Learned estimates of DFT results for real and hypothetical materials

ML-r2SCANh predicts that PbBa3S4 (R3) (remark: without LO-TO splitting) has a top optical phonon of 235 cm⁻¹.
ML-r2SCAN+U gives SmCoO$_3$ (Pnma, no. 62) (remark: without LO-TO splitting) a top optical phonon of 672 cm⁻¹.
ML-PBEsol+U gives MoAl2BO6 (Pnma, #62) (remark: without LO-TO splitting) a top optical phonon of 1047 cm⁻¹.
ML-DFT (r2SCAN) predicts that Mg6Pd16As7 (Fm-3m) (remark: without LO-TO splitting) has a top optical phonon of 271 cm⁻¹.
ML-r2SCAN+rVV10 gives C28H24N2O4S4 (P-1) (remark: without LO-TO splitting) a top optical phonon of 3171 cm⁻¹.
ML-r2SCAN+U gives Ca$_2$Cr$_4$Co$_3$O$_{12}$ (P2/c, no. 13) (remark: without LO-TO splitting) a top optical phonon of 700 cm⁻¹.
ML-DFT (r2SCAN) gives Ca$_2$CuAlO$_3$S (P4/nmm, no. 129) (remark: without LO-TO splitting) a top optical phonon of 776 cm⁻¹.
ML-r2SCAN+U gives Nd$_4$Mo$_3$Ge$_8$ (I4/mmm, no. 139) (remark: without LO-TO splitting) a top optical phonon of 271 cm⁻¹.
ML-r2SCANh gives ZnSiO$_3$ (R3c, no. 161) (remark: without LO-TO splitting) a top optical phonon of 844 cm⁻¹.
ML-r2SCAN+U+rVV10 gives NH$_4$NiBiO$_4$·H$_2$O (Pmn2$_1$, no. 31) (remark: without LO-TO splitting) a top optical phonon of 3775 cm⁻¹.
ML-hybrid DFT (HSE06) gives NaSiBO$_4$ (P1, no. 1) (remark: without LO-TO splitting) a top optical phonon of 1188 cm⁻¹.
ML-DFT (r2SCAN) gives Bi$_6$RuO$_{12}$ (P-1, no. 2) (remark: without LO-TO splitting) a top optical phonon of 656 cm⁻¹.